Surrogate-model predictions

film of hexagonal Nd(0001) on cubic YbIn(111)
functional: estimated r2SCAN+rVV10
work of separation: 1.86 J/m²

Fm-3m GeTe(100) on P42/mnm TiO2(100)
functional: estimated r2SCAN+rVV10
work of separation: 0.29 J/m²